Estimates for ideal, clean interfaces

* film of cubic RhSi (111) on tetragonal Co2B (101): estimated r2SCAN+rVV10 work of separation 4 J/m²